These calculated values have been blurred a little, so none is exact

- cubic Sc2O3, N–Zr defect pair (NO–ZrSc): approximate HSE06 transition level below conduction band (0/-2) -0.51 eV
- 4H-SiC (space group P6_3mc, No. 186), Mg–F defect pair (Mg(Si)–F(i)): approximate HSE06 transition level above valence band (0/-1) 0.89 eV
- rutile GeO2 (space group P4_2/mnm, No. 136), vacancy-mediated Cl diffusion on the O sublattice, q = +1: approximate HSE06 migration barrier (in all three dimensions) 4.88 eV
- β-Si3N4 (space group P63/m), Mg on Si's site next to O on N's site: approximate HSE06 binding energy (positive if they attract) (Fermi level at the valence band's top) 1.38 eV
- garnet Al5Y3O12 (space group Ia-3d, No. 230), Br diffusing interstitially, q = -1: approximate HSE06 (remark: In r2SCAN a form with the displaced host atom further from the guest, or the host further rearranged, lies up to 0.9 eV below the lowest compact form) migration barrier (in all three dimensions) 1.2 eV
- bixbyite Y2O3 (space group Ia-3, No. 206), Pt diffusing interstitially, q = +2: approximate r²SCAN migration barrier (in all three dimensions) 1.4 eV
- hexagonal La2O3 (space group P-3m1), O vacancy: approximate HSE06 transition level above valence band (+1/0) 3.88 eV
- tetragonal ZrO2 (space group P4_2/nmc, No. 137), Cl diffusing interstitially, q = -1: approximate r²SCAN (remark: The r2SCAN search in the smaller supercell gave a path whose top lies 0.7 eV above this path's highest saddle in that same cell; With this defect the whole of the smaller supercell can distort from the tetragonal structure, and fall in r2SCAN by 1.8 eV; The lowest form's or the saddle's largest moves, in the smaller cell and then in HSE06, add up to over 0.8 Å, so HSE06's value is less sure) migration barrier (within the (0 0 1) plane) 0.87 eV